Predictions of a model fitted to DFT for real and hypothetical materials (not first-principles results):

TaTi$_{2}$Ba (No. 123) by ML-DFT-r2SCAN => real part of the dielectric function at 633 nm -0.8
Y2Rh4ZnGa3 (P-4m2) by ML-DFT-r2SCAN => real part of the dielectric function at 633 nm -3.6